Crystal, Method, Remark, Electron barrier [eV]
Ti3Pt on AlGaSb2(110), ML-r2SCAN with HSE06 band edges, this method failed a lab check, 0.37
VRh3 on AlN(0001), ML-r2SCAN with HSE06 band edges, this method failed a lab check, 3.31
ScCo/4H-SiC (0001) interface, ML-r2SCAN with HSE06 band edges, this method failed a lab check, 1.26
Ni4B3/3C-SiC (110) interface, ML-r2SCAN with HSE06 band edges, this method failed a lab check, 0.61
ScGa2/Ge (110) interface, ML-r2SCAN with HSE06 band edges, this method failed a lab check, 0.42
ScRh/Cd2SeTe (001) interface, ML-r2SCAN with HSE06 band edges, this method failed a lab check, -0.11
AuCu on β-Ga2O3(010), ML-r2SCAN with HSE06 band edges, this method failed a lab check, 1.30
RhSn/GaAs (001) interface, ML-r2SCAN with HSE06 band edges, this method failed a lab check, 0.70
W2B/AlGaN2 (000-1) interface, ML-r2SCAN with HSE06 band edges, this method failed a lab check, 1.21
TiNi/Ga2AsSb (001) interface, ML-r2SCAN with HSE06 band edges, this method failed a lab check, 0.01
PdSi on O-terminated diamond(111), ML-r2SCAN with HSE06 band edges, this method failed a lab check, 3.07
Sc3RuC4/Ga2AsP (001) interface, ML-r2SCAN with HSE06 band edges, this method failed a lab check, 0.77
ZrPt3 on GaN(000-1), ML-r2SCAN with HSE06 band edges, this method failed a lab check, 1.31
CoSn2 on AlN(0001), ML-r2SCAN with HSE06 band edges, this method failed a lab check, 1.98
NbSi2/AlGaN2 (000-1) interface, ML-r2SCAN with HSE06 band edges, this method failed a lab check, 0.92
NiP/ZnTe (001) interface, ML-r2SCAN with HSE06 band edges, this method failed a lab check, 1.32
Hf2Si/AlSb (001) interface, ML-r2SCAN with HSE06 band edges, this method failed a lab check, 0.96
MoPt2Si3 on AlN(10-10), ML-r2SCAN with HSE06 band edges, this method failed a lab check, 2.49
MgPd/3C-SiC (110) interface, ML-r2SCAN with HSE06 band edges, this method failed a lab check, 0.72
"Fe5Si3/Si (110) interface, with segregated As", ML-r2SCAN with HSE06 band edges, this method failed a lab check, 0.31
Sb/F-terminated diamond (110) interface, ML-r2SCAN with HSE06 band edges, this method failed a lab check, 0.91
YC2 on AlN(0001), ML-r2SCAN with HSE06 band edges, this method failed a lab check, 1.78
ScIr/β-Ga2O3 (100) interface, ML-r2SCAN with HSE06 band edges, this method failed a lab check, 0.08
LuSi/ZnTe (110) interface, ML-r2SCAN with HSE06 band edges, this method failed a lab check, 0.84
NiSi/GaN (000-1) interface, ML-r2SCAN with HSE06 band edges, this method failed a lab check, 0.25
Ta5Si3/InAlAs2 (001) interface, ML-r2SCAN with HSE06 band edges, this method failed a lab check, 0.59
YIr/4H-SiC (000-1) interface, ML-r2SCAN with HSE06 band edges, this method failed a lab check, 1.80
Hf5Sn3/ZnO (000-1) interface, ML-r2SCAN with HSE06 band edges, this method failed a lab check, 0.11
Ta3Au/CdZnTe2 (110) interface, ML-r2SCAN with HSE06 band edges, this method failed a lab check, 0.47
LuSi on AlGaN2(0001), ML-r2SCAN with HSE06 band edges, this method failed a lab check, 0.95
MoRh3/AlP (001) interface, ML-r2SCAN with HSE06 band edges, this method failed a lab check, 0.78
NbS2/ZnO (10-10) interface, ML-r2SCAN with HSE06 band edges, this method failed a lab check, 0.50